A fitted model's guesses for materials that may not exist (not first-principles results):

[ML-r2SCAN meta-GGA] Zn₃Al on top of a-HfO₂ (remark: a learned potential made the glass): unrelaxed work of separation = 1.41 J/m²
[ML-r2SCAN meta-GGA] Mo₃Ta on top of a-ZrO₂ (remark: a learned potential made the glass): unrelaxed work of separation = 3.10 J/m²
[ML-r2SCAN meta-GGA] crystalline Ru3Ni on amorphous HfO2 (remark: a learned potential made the glass): unrelaxed work of separation = 1.54 J/m²
[ML-r2SCAN meta-GGA] Ni₃Cr on top of a-Al₂O₃ (remark: a learned potential made the glass): unrelaxed work of separation = 1.63 J/m²